# ML estimates (not calculations)

| Compound | Symmetry | Theory | Result |
|---|---|---|---|
| Ba2Cu6P5 | I4/mmm | ML-r2SCAN | imaginary part of the interband dielectric function at 1.5 eV 8 |
| hexagonal AuRhSc | P6₃/mmc, #194 | ML-r2SCAN | lowest-energy plasmon 11 eV |